Surrogate-model predictions (not first-principles results).

ML-r2SCAN+U and HSE06 run on SrCo2P2O8 (space group P-3) finished: static dielectric constant = 7.2
ML-HSE06 run on Ti3Ba2S8 (space group C2/m) finished: predicted band-gap energy = 1.61 eV
ML-r2SCAN+rVV10 run on MoWO2Se2 (space group Pmc21) finished: compression modulus = 71 GPa
ML-r2SCAN run on HgTb4S3 (space group R-3m) finished: formation energy = -1.84 eV atom⁻¹
ML-r2SCAN+rVV10 run on MgY2Te4 (space group R-3m), (0001) surface plane finished: ionization potential (IP) = 6.19 eV
ML-HSE06 run on SbPbCN3 (space group R-3m), (0001) surface plane, from the bulk band edges finished: ionization potential (IP) = 4.83 eV
ML-r2SCAN+rVV10 with HSE06 band edges run on ML bismuth oxybromide/cadmium(0001) (remark: this method failed a lab check) finished: Schottky barrier Φn = -0.45 eV
ML-r2SCAN run on Cu2TaO4 (space group P21/c), (100) surface finished: surface energy γ = 0.67 J m-2
ML-r2SCAN+rVV10 with HSE06 band edges run on Al(001) on SiO2(0001) (quartz structure) finished: Schottky barrier Φn = 2.34 eV
ML-HSE06 run on Cu2FrF6 (space group I41/amd) finished: predicted band-gap energy = 0.00 eV
ML-r2SCAN+rVV10 run on calcium titanate (010)/Sr3SiO(010) junction (remark: this method failed a lab check) finished: separation work = 1.80 J m-2
ML-HSE06+SOC run on InAs/Al0.125Ga0.875As0.25Sb0.75 on GaSb(110) (remark: this method failed a lab check) finished: barrier height for holes going from InAs to Al0.125Ga0.875As0.25Sb0.75 = -0.49 eV